# Estimates from a network trained on simulations for materials that may not exist

With ML-DFT-r2SCAN, we obtain for orthorhombic NbPdP2 (niobium palladium phosphide) (#62) a phonon-limited resistivity at 300 K of 51 μΩ cm. With ML-r2SCAN+U, we obtain for triclinic K2U3WO12 (potassium uranium tungsten oxide) (#2) (remark: without LO-TO splitting) a top optical phonon of 864 cm-1.